Approximate values from a learned model for known or invented materials.

ML-r2SCAN+rVV10 run on tetragonal WSi2(001)/tetragonal Cu2ZnSiTe4(001) stack (remark: this method failed a lab check) finished: work of separation (WoS) = 1.26 J m-2
ML-r²SCAN run on Nb16ZnTc8B48Mo7 in I4/mmm, neutral B vacancy, B-rich finished: defect formation energy = -0.11 eV
ML-r²SCAN run on Sc5MoFe4 in P4/mmm finished: plasma energy = 3.35 eV
ML-r2SCAN+rVV10 run on InBi3PtS7 in P-3m1 finished: hole eff. mass = 1.07 m_e
ML-HSE06 + spin-orbit coupling run on junction between In0.3125Ga0.6875As and Al0.1875Ga0.8125As on a (110) InP substrate (remark: this method failed a lab check) finished: barrier height for electrons going from the first layer to the second layer = 0.22 eV
ML-r²SCAN run on La3O3(AlO3) in Cmc21, (110) face finished: IP = 4.81 eV
ML-r2SCAN+rVV10 run on Ca2PtH4 in Pmmn, (100) face finished: surface energy per unit area = 0.78 J m-2
ML-r²SCAN run on amorphous SiO2–HfO2 dielectric stack incorporating a layer of Na–Sr–O with cation fractions of 75% Na and 25% Sr (remark: a learned potential made the glass; this method failed a lab check; the HfO2 is largely crystalline) finished: Vt shift = -1.528 V
ML-r²SCAN run on C8H20I4N2Pb in P21/c finished: electronic contribution to the dielectric constant from r2SCAN = 3.76
ML-r²SCAN run on La4InSbN in Cmcm, neutral V_N defect, nitrogen chemical potential at its upper limit finished: defect formation energy = 3.35 eV
ML-r²SCAN run on barium arsenate (Ba3(AsO4)2) in R-3m, (11-20) face finished: surface energy per unit area = 0.67 J m-2
ML-r²SCAN run on Cu71Cr29 amorphous alloy (remark: a learned potential made the glass) finished: formation energy E_f = 0.27 eV/atom
ML-r2SCAN+rVV10 with HSE06 band edges run on interface between CuZn(110) and WO3(−101) (monoclinic tungsten trioxide type) finished: barrier height ΦBn = 0.02 eV
ML-HSE run on CsY2V2NiO10 in Cm finished: estimated bandgap = 2.28 eV
ML-r²SCAN run on NiGe4 in I4/mmm, pair of Ge_Ni and Ni_Ge antisite defects, charge: 0 finished: energy required to interchange two atoms on nearby lattice sites = 1.65 eV
ML-r²SCAN run on LaCo6Sn4 in P-6m2 finished: plasma energy = 2.02 eV